# Learned estimates of DFT results for known or invented materials (not calculations)

Within ML-r2SCAN, Zn4AlRu5 (No. 123) is found to have an imaginary part of the dielectric constant due to interband transitions at 2 eV of 7.0. CuPtSc2C (No. 123) was studied in ML-r2SCAN, where its imaginary part of the dielectric constant due to interband transitions at 2 eV equals 13.1. MnGa2Si3 (Cmmm) was studied in ML-r2SCAN, where its imaginary part of the dielectric constant due to interband transitions at 2 eV equals 23.7. Rb3N (No. 11) was studied in ML-r2SCAN, where its imaginary part of the dielectric constant due to interband transitions at 2 eV equals 2.31.